Machine-learning estimates, not calculations

According to ML-estimated r²SCAN+rVV10, TiB2(0001) on a CoSn2(110) substrate has a work of separation of 3.6 J m-2.

At the ML-estimated r²SCAN+rVV10 level, Pm-3m ZrRu(100) on R-3 ScCl3(0001) (remark: this method failed a lab check: work of separation) shows a work of separation of 0.8 J m-2.

At the ML-estimated r²SCAN+rVV10 level, the Zr(0001)/orthorhombic perovskite-type YAlO3(100) interface (remark: this method failed a lab check: a work of adhesion's change between two substrates) shows a work of separation of 2.3 J m-2.

According to ML-estimated r²SCAN+rVV10, ZrSe3(001) on a ZnSiN2(010) substrate has a work of separation of 0.4 J m-2.

At the ML-estimated r²SCAN+rVV10 level, ZrCoBi(110) on a TiPtGe(110) substrate shows a work of separation of 4.1 J m-2.

At the ML-estimated r²SCAN+rVV10 level, I-42m V3S(100) on Im-3m Mo(100) shows a work of separation of 4.9 J m-2.

According to ML-estimated r²SCAN+rVV10, UO3(110) on a Tl2PtCl6(110) substrate has a work of separation of 0.3 J m-2.

According to ML-estimated r²SCAN+rVV10, P-3m1 Zr5Te6(10-11) on I4/mmm K2UO4(001) (remark: this method failed a lab check: work of separation) has a work of separation of 0.4 J m-2.